At the ML-r²SCAN level, Ba2Tl2Ni3TeSe2 (space group R-3m) shows a phonon-limited resistivity at 300 K of 82 μΩ cm.
According to ML-r²SCAN, BaC6F (space group P4/m) has a phonon-limited resistivity at 300 K of 8.8 μΩ cm.
At the ML-r²SCAN level, Li4PtAg4 (space group I4/m) shows a phonon-limited resistivity at 300 K of 7.8 μΩ cm.
At the ML-r²SCAN level, Ti5Cr2Si4P (space group R-3m) shows a phonon-limited resistivity at 300 K of 80 μΩ cm.
At the ML-r²SCAN level, Pd5GeSb (space group P4/mmm) shows a phonon-limited resistivity at 300 K of 17.7 μΩ cm.
At the ML-r²SCAN level, BaAuMg2Ge (space group I4mm) shows a phonon-limited resistivity at 300 K of 25.6 μΩ cm.
According to ML-GGA-PBEsol, Ba2Au7In (space group P-4m2) has a phonon-limited resistivity at 300 K of 33.1 μΩ cm.
According to ML-r²SCAN, RuGe (space group R-3m) has a phonon-limited resistivity at 300 K of 31.5 μΩ cm.
According to ML-r²SCAN, Ca3ErAl5Cu9 (space group P6/mmm) has a phonon-limited resistivity at 300 K of 18.0 μΩ cm.
According to ML-r²SCAN, Y5Ag (space group C2/m) has a phonon-limited resistivity at 300 K of 93 μΩ cm.
According to ML-r²SCAN, Pt3Cd2Ga (space group R-3m) has a phonon-limited resistivity at 300 K of 10.7 μΩ cm.
According to ML-GGA-PBEsol, ScZr2B6 (space group P6/mmm) has a phonon-limited resistivity at 300 K of 6.8 μΩ cm.